Approximate values: calculated results with some random noise added.

Approximate HSE06 puts the trap level E_t − E_v (0/-) for the (Te_Si–Pt_Si) defect complex in diamond cubic silicon (remark: at or just beyond a band edge in HSE06) at 1.44 eV.
Using approximate HSE06 (Ansatz, on a learned potential's structure, coarse mesh), we find that the average segregation energy per defect for a Σ3(111) grain boundary in W (structure 2) with a vacancy at the compressed site is -5.14 eV.
Within the approximate HSE06 approximation, the trap level E_t − E_v (0/2-) for C on Si's site next to Hf on Si's site in alpha-quartz SiO2 (P3221) (remark: C_Si–Hf_Si(-2) can rearrange into a lower defect; C_Si–Hf_Si(-2) has rearranged away from the named sites; the host may rearrange around C_Si–Hf_Si(-2); C_Si–Hf_Si can rearrange into a lower defect) takes the value about 7.0 eV.
Next is Si0.5Ge0.5 on Ge(001) with a substitutional Be impurity (Ge or Si site) at the interface (1.55×10¹⁴ per cm²) (remark: the alloy is an ordered stand-in), where approximate r2SCAN puts the segregation energy from bulk Ge at 0.0 eV.
The approximate r2SCAN+rVV10 ideal work of separation (W_sep) for Pm-3m MgAu(100) on Pm-3n Nb3Au(100) is 3.14 J/m^2.
If approximate HSE06 + spin-orbit coupling is used for the InAs/InxGa1−xSb (x = 0.0625) heterojunction, pseudomorphic on In0.0625Ga0.9375Sb(001), the resulting valence band lineup (InAs measured from In0.0625Ga0.9375Sb) is -0.7 eV.
For a system consisting of migration of the Au interstitial in 4H-silicon carbide (1- charge state), the approximate r2SCAN energy barrier for migration within the (0 0 1) plane is 1.51 eV.
The approximate r2SCAN+rVV10 with HSE06 band edges result for the conduction band lineup (ScOBr measured from MgBr2) of a ScOBr/MgBr2 heterobilayer is -1.28 eV.
With exchange and correlation described by approximate r2SCAN+rVV10 with HSE06 band edges, the conduction band lineup (NaHoS2 measured from MgF2) for R-3m NaHoS2(0001) on P42/mnm MgF2(110) (remark: 4f levels left out) is about 0.9 eV.
The predicted segregation energy relative to the bulk for Si-site Ga at the junction of amorphous Ti0.50Si0.50 with Si (sample no. 7, layer 2, site no. 2, local environment: 1 Ti, 4 Si), using approximate r2SCAN (VASP, relaxed), is about -0.81 eV.
For the work of separation W_sep without relaxation for crystalline Zr3Mo/amorphous HfSiO4, interfacial oxygen 2 nm⁻² (remark: a learned potential made the glass), the approximate r2SCAN value is about 2.74 J/m^2.
We consider the (P_Si–P_Si) defect complex in low quartz (silica) (remark: the host may rearrange around P_Si–P_Si(0)), for which the approximate r2SCAN trap level E_t − E_v (2+/0) is 3.24 eV.
